Output of a DFT surrogate for materials that may not exist (not first-principles results):

When the YScO3/PbTiO3 heterojunction, strained to BaSnO3 (001) is calculated with an ML model of a dielectric-dependent hybrid + spin-orbit coupling (remark: this method failed a lab check), the barrier height for electrons going from the first layer to the second layer is -2.8 eV.
When Gd2TaRh3 (#123) is calculated with ML-r²SCAN, the compression modulus is 135 GPa.
When Ti3C2(11-20) (#164) is calculated with ML-r²SCAN, the surface energy γ is 2.3 J/m2.
We ran ML-r2SCAN, quasi-harmonic to first order on Zr2MnFe13Ir3Pt (#11) and found that its average linear CTE at room temperature (r2SCAN) is 9 10⁻⁶/K.
When AcPdScSe3 (#63) is calculated with ML-r²SCAN, the effective mass of holes is 0.6 m0.
We ran ML-r2SCAN+rVV10 on Ni(111) on a LiTaO3(10−10) (lithium niobate structure) substrate (remark: this method failed a lab check) and found that its reversible work per unit area to separate the interface into two free surfaces is 1.3 J/m2.
We ran ML-r2SCAN with HSE06 band edges on the Pd_Y defect in Y2OS2 (#14) (growth conditions giving the lowest defect formation energy) (remark: further charges may be stable) and found that its energy of defect formation with the Fermi level at the gap centre is 1.7 eV.
We ran ML-r2SCAN with HSE06 band edges on the As_Si defect in SiC (#186) (growth conditions giving the lowest defect formation energy) (remark: further charges may be stable) and found that its energy of defect formation with the Fermi level at the gap centre is 1.6 eV.
We ran ML-r²SCAN on DyIn4SbTeO12 (#2) and found that its effective mass of holes is 4 m0.
When the β-Al0.5In0.25Ga1.25O3/β-(Al0.25Ga0.75)2O3 heterojunction, strained to β-Al1.25In0.25Ga0.5O3 (010) is calculated with an ML model of a dielectric-dependent hybrid + spin-orbit coupling (remark: this method failed a lab check), the barrier height for electrons going from the first layer to the second layer is 0.3 eV.
When Zn2Pt5SiB2(110) (#127) is calculated with ML-RPBE, the O adsorption energy (RPBE) is -0.2 eV.
When monolayer BiOI on graphite is calculated with ML-r2SCAN+rVV10, the ideal work of separation (unrelaxed) is 0.3 J/m2.
We ran ML-r²SCAN on amorphous Si42La30Sc28 oxide (remark: a learned potential made the glass) and found that its predicted band gap E_g including band-tail states is 4.4 eV.
When ThCl4(001)/GdGaO3(100) is calculated with ML-r2SCAN+rVV10 with HSE06 band edges (remark: 4f levels left out), the barrier height for holes going from the film to the substrate is 0.3 eV.
When SrYMg2P3 (P-6m2) is calculated with ML-r2SCAN+rVV10, the elastic shear modulus is 47 GPa.
When a film of Al(111) on ZnP2(001) is calculated with ML-r2SCAN+rVV10 with HSE06 band edges (remark: this method failed a lab check), the Schottky barrier Φ_n is 0.9 eV.
When Lu2OS2(100) (#2) is calculated with ML-r2SCAN+D4, the VBM depth below vacuum is 5.9 eV.
We ran ML-r²SCAN on the (331) surface of V3Co20B6 (Fm-3m) and found that its vacuum work function is 4.6 eV.
When a-(SiO2)0.609(Al2O3)0.143(La2O3)0.099(SrO)0.149 is calculated with ML-r²SCAN (remark: a learned potential made the glass), the predicted band gap E_g including band-tail states is 4.4 eV.
When LaYSe2 (#160) is calculated with ML-r2SCAN+rVV10, the formation energy per atom is -2.1 eV per atom.
We ran ML-r2SCAN+rVV10 with HSE06 band edges on Bi2MgO6(101)/HfS3(001) and found that its barrier height for holes going from the film to the substrate is -0.8 eV.
When LiU2S3(01-14) (#164) is calculated with ML-r²SCAN, the vacuum work function is 2.8 eV.
We ran ML-r²SCAN on Rb2HfGeO5 (P212121) and found that its predicted band gap is 4.4 eV.
We ran ML-r2SCAN+rVV10 with HSE06 band edges on the V_Se defect in In6As2Se5S (#25) (remark: further charges may be stable) and found that its trap level E_t − E_v (0/1-) is 1.2 eV.